Machine-learning estimates for known or invented materials (not first-principles results):

- BaGeSiS4 (P21/m), Al on Ge's site: ML-r2SCAN+rVV10 with HSE06 band edges (remark: further charges may be stable) acceptor ionization energy (0/-) 2.43 eV
- trigonal ZnS (zinc sulfide) (P3m1), substitutional Ni impurity at the Zn site (Ni_Zn): ML-r2SCAN with HSE06 band edges (remark: further charges may be stable) acceptor ionization energy (0/-) 2.34 eV
- Lu2Se5 (I4/m), N on Se's site: ML-r2SCAN+rVV10 with HSE06 band edges (remark: further charges may be stable) acceptor ionization energy (0/-) 0.25 eV
- cubic HfOS (P2_13), substitutional Ho impurity at the Hf site (Ho_Hf): ML-hybrid DFT (HSE06) (remark: further charges may be stable; 4f levels left out) acceptor ionization energy (0/-) 0.21 eV